Machine-learning estimates, not calculations

[ML-estimated r2SCAN+rVV10] Pbcn V2C(110) on P21/m ZrS3(001) (remark: this method failed a lab check: work of separation): work of separation = 4.32 J/m²
[ML-estimated r2SCAN+rVV10] Fm-3m LaMg3(110) on Cmc21 K2Se3(010) (remark: this method failed a lab check: work of separation): work of separation = 2.4 J/m²
[ML-estimated r2SCAN+rVV10] R-3 MgPSe3 (0001) on R-3m NaRhO2 (0001): work of separation = 0.61 J/m²
[ML-estimated r2SCAN+rVV10] Cmcm YGe (001) on Fm-3m Cu (100): work of separation = 2.25 J/m²
[ML-estimated r2SCAN+rVV10] Fm-3m Cu (100) on Pm-3m K3AuO (110) (remark: this method failed a lab check: work of separation): work of separation = 0.55 J/m²
[ML-estimated r2SCAN+rVV10] Pm-3m TiTc (100) on F-43m InAs (100) (remark: this method failed a lab check: work of separation): work of separation = 3.62 J/m²
[ML-estimated r2SCAN+rVV10] P42/mnm CoGa3 (100) on Fm-3m Ni (111): work of separation = 3.42 J/m²
[ML-estimated r2SCAN+rVV10] P63mc MoN (11-20) on Im-3m Cr (111): work of separation = 4.17 J/m²